ML estimates for materials that may not exist (not first-principles results).

When Hf6MgAu2 [#189] is calculated with ML-r²SCAN, the predicted band gap is 0.00 eV.
When Ba2Pd3In [#166] is calculated with ML-r²SCAN, the plasma frequency is 3.80 eV.